Estimates, from a fitted model

Table. ML-estimated mean atomic volume [Å³].
Ce4GaFeO9 is 14.2
CsTaMoO6 (cesium tantalum molybdenum oxide) is 16.4
I6K2NiO12Sr is 18.3
Ca2CuO8P2 is 13.0
K5SnZn3 is 40
F6O3Rb2Sb2 is 16.6
RbGaGe is 30
Ba2HoTaO6 (barium holmium tantalate) is 15.0
ZrPbF6 (zirconium lead fluoride) is 13.7